Estimated by a model fitted to DFT

formula	functional	remark	result
Heusler Co2FeGa (111)/rhombohedral KNdS2 (0001) interface	ML-predicted r²SCAN+rVV10	this method failed a lab check: work of separation	work of separation (WoS) 0.6 J/m²
zinc-blende aluminum antimonide (110)/orthorhombic calcium titanate (100) interface	ML-predicted r²SCAN+rVV10	-	work of separation (WoS) 0.9 J/m²
fcc aluminum (100)/cubic dititanium carbide (100) interface	ML-predicted r²SCAN+rVV10	-	work of separation (WoS) 2.8 J/m²
fcc aluminum (111)/orthorhombic chromium sulfide bromide (001) interface	ML-predicted r²SCAN+rVV10	this method failed a lab check: work of separation	work of separation (WoS) 0.2 J/m²
tetragonal CoPt (100)/antiperovskite Sr3BiN (110) interface	ML-predicted r²SCAN+rVV10	this method failed a lab check: work of separation	work of separation (WoS) 1.6 J/m²
cerium (001) deposited on nickel disilicide (110) (fluorite type)	ML-predicted r²SCAN+rVV10	this method has passed no lab check, and failed one on pairs that react	interfacial cleavage energy 3.3 J/m²
cubic strontium titanate (100)/cubic cesium hydride (100) interface	ML-predicted r²SCAN+rVV10	-	work of separation (WoS) 0.8 J/m²
tetragonal tin (101)/orthorhombic TaVO5 (100) interface	ML-predicted r²SCAN+rVV10	this method failed a lab check: work of separation	work of separation (WoS) 0.4 J/m²